Estimates for ideal, clean interfaces

Formula & Functional & Remark & Result \\
\hline
film of cubic LaNi$_{2}$(111) on cubic CdF$_{2}$(111) & estimated r2SCAN+rVV10 & this method failed a lab check: work of separation & interface separation energy 1.78 J/m^2 \\
film of TaN(10-10) [P-6m2] on cubic LaCd(110) & estimated r2SCAN+rVV10 & - & interface separation energy 2.24 J/m^2 \\
P63/mmc C(0001) on Fm-3m Ir2P(100) & estimated r2SCAN+rVV10 & - & interface separation energy 0.8 J/m^2 \\
Ru(0001)/rutile-structured OsO$_{2}$(101) interface & estimated r2SCAN+rVV10 & this method has passed no lab check, and failed one on pairs that react & work of interfacial separation per unit area 3.32 J/m^2 \\
film of monoclinic Ni$_{3}$Sn$_{4}$(20-1) on cubic Mo$_{3}$Si(110) & estimated r2SCAN+rVV10 & - & interface separation energy 3.88 J/m^2 \\
film of tetragonal Fe$_{2}$B(001) on triclinic HfZrO$_{4}$(001) [baddeleyite (001)] & estimated r2SCAN+rVV10 & this method failed a lab check: work of separation & interface separation energy 2.29 J/m^2 \\
film of hexagonal Zr(0001) on hexagonal TaB$_{2}$(0001) & estimated r2SCAN+rVV10 & - & interface separation energy 7.39 J/m^2 \\
film of trigonal Ta$_{2}$N(10-10) on cubic ScB$_{12}$(110) & estimated r2SCAN+rVV10 & - & interface separation energy 4.52 J/m^2 \\
film of tetragonal In(001) on orthorhombic NaAlF$_{4}$(010) & estimated r2SCAN+rVV10 & this method failed a lab check: work of separation & interface separation energy 0.19 J/m^2 \\
film of hexagonal Ho(10-10) on tetragonal ZrAl$_{3}$(001) & estimated r2SCAN+rVV10 & - & interface separation energy 2.9 J/m^2 \\
film of cubic NbIr$_{3}$(110) on monoclinic TaSe$_{3}$(001) & estimated r2SCAN+rVV10 & - & interface separation energy 2.46 J/m^2 \\
I4/mmm Gd2BiO2(103) on I4/mmm TiH2(101) & estimated r2SCAN+rVV10 & - & interface separation energy 1.15 J/m^2 \\
film of cubic CuS$_{2}$(110) on hexagonal Nb$_{2}$GaC(0001) & estimated r2SCAN+rVV10 & - & interface separation energy 4.68 J/m^2 \\
film of tetragonal Ti$_{5}$Si$_{4}$(001) on cubic CdTe(110) & estimated r2SCAN+rVV10 & this method failed a lab check: work of separation & interface separation energy 1.45 J/m^2 \\
film of cubic Rh(111) on cubic Mo$_{3}$Si(100) & estimated r2SCAN+rVV10 & - & interface separation energy 4.96 J/m^2 \\
film of cubic PtP$_{2}$(110) on cubic PtAs$_{2}$(110) & estimated r2SCAN+rVV10 & - & interface separation energy 3.83 J/m^2 \\